Surrogate-model predictions

We ran ML-predicted HSE06 on a defect pair of Sn on the Al site and Mg on the Al site in corundum (Al2O3) and found that its association energy for p-type limit, E_F = E_v (energy cost of separating the pair) is -0.13 eV.